Compound	Symmetry	Functional	Remark	Result
I41md NbAs(001) on Fm-3m NaH(100)	-	ML-r2SCAN+rVV10 with HSE06 band edges	this method failed a lab check	p-SBH 4.02 eV
CdRbCl$_{3}$	#62	ML-r2SCAN+rVV10	-	dE_g/dP 51 meV/GPa
La14WO24	I4/m	ML-r2SCAN meta-GGA	-	gap to the next-higher conduction band 0.06 eV
CrVK$_{5}$Cl$_{10}$	#65	ML-r2SCAN+U+rVV10 shifted to the HSE06 gap	-	η$_{max}$ of an ideal 0.5 μm thick solar cell (direct transitions only) 2.4 %
VLuSi	#166	ML-r2SCAN meta-GGA	-	visible transmittance T$_{vis}$ at a film thickness of 10 nm 22.3 %
C$_{6}$H$_{14}$Br$_{2}$MnN$_{2}$O$_{4}$	#4	ML-r2SCAN+rVV10	-	ΔE to next CB (same spin) 0.01 eV
Bi$_{2}$TeSeCl$_{2}$	#156	ML-r2SCAN shifted to the HSE06 gap + spin-orbit coupling	-	α$_{dir}$(589 nm) 15.6 per μm
Na2Mo6Sb3S3	R-3c	ML-r2SCAN+rVV10	-	magnetization M 0.000 Bohr magnetons per atom